Machine-learning estimates, not calculations

formula  space group  case  method  remark  result
Hf1 O4 Si1  I41/amd  vacancy-Zr pair (V(Si)–Zr(Si))  surrogate hybrid DFT (HSE06)  shallow levels aren't counted  transition level above valence band (-1/-4) 3.14 eV
HfZrO4  Pc  Zn on Hf's site next to a vacancy of Zr, an ordered alloy  estimated hybrid DFT (HSE06)  shallow levels aren't counted  transition level below conduction band (-3/-4) 3.45 eV
bixbyite Sc2O3  -  interstitial Cu (Cu(i)) diffusion, charge state +2  ML-estimated DFT (r2SCAN)  -  migration barrier 1.14 eV
baddeleyite-type HfO2  -  Co-Ba pair (Co(i)–Ba(Hf))  ML-predicted hybrid DFT (HSE06)  -  binding energy (positive if they attract) (Ba_Hf(-2) + Co_i(+2) → Ba_Hf–Co_i(0)) 1.31 eV
Si  -  N-Fe pair (N(i)–Fe(i))  estimated hybrid DFT (HSE06)  shallow levels aren't counted  transition level above valence band (+1/0) 0.55 eV
Ge  -  H-O pair (H(i)–O(Ge))  ML-hybrid DFT (HSE06)  -  binding energy (positive if they attract) (Fermi level at the conduction band's bottom) 1.76 eV
bromellite (BeO)  -  S-La pair (S(O)–La(Be))  ML-hybrid DFT (HSE06)  -  binding energy (positive if they attract) (La_Be(-1) + S_O(0) → La_Be–S_O(-1)) 1.72 eV
α-Al2O3  -  N-Li pair (N(O)–Li(Al))  surrogate hybrid DFT (HSE06)  -  binding energy (positive if they attract) (Li_Al(+1) + N_O(+3) → Li_Al–N_O(+4)) 3.84 eV